Estimates, from a fitted model

# ML-estimated Debye temperature [K]; ML-estimated room-temperature thermal conductivity [W/(m K)]; ML-estimated average atomic volume [Å³ per atom]
FeTiZr = 317 12.7 16.96
Zn(NbTe3)2 (P42/mnm) = 180 1.72 27.6
NdBe13 = 902 45.6 9.87
GdInTe = 187 10.3 28.5
SiSe4S = 168 1.46 27.1
LuFeO2 = 335 6.3 12.75
Rb4Ta3ZnF21 = 196 0.90 16.03
Si0.4N0.6 = 1020 80 10.28
Sr2ZnAs2 = 272 1.52 27.1
Nb0.97V0.03 = 270 39.1 17.97
CrAgSe1.4S0.6 (R3m) = 181 0.438 19.91
VGeIr2 = 270 5.6 14.05
YTiNb (Im-3m) = 232 12.6 22.2
YTi6Al6 = 516 19.4 17.44
LaOs4S12 = 307 4.64 18.46
La2.94Ba0.06ZrSb5 (P6_3/mcm) = 232 8.0 28.3
InClO = 242 6.3 19.05
BaB4P2O12 = 504 3.04 11.44
CaFe3.84Ru0.16Sb12 = 292 1.66 22.4
Lu2InPt2 = 204 22.5 20.6
BaSiSb = 219 5.7 32.1
ScFePd = 306 16.2 15.95
Ho0.01Mn0.99 = 421 5.7 12.45
Mo5P0.91Ga2.09 = 395 12.5 14.66
Ga3S = 280 19.4 19.63
Pt2Hg = 192 24.5 16.62
Se(MnSn)6 = 291 6.1 18.47
Ho2Pt3Si5 = 335 11.1 16.70
V2SnN = 355 17.3 13.23
Mg1.95Zn0.05Si = 558 5.3 21.4
NdGa3Bi = 215 13.4 23.0
TmZnNi2Sb2 = 281 14.9 18.72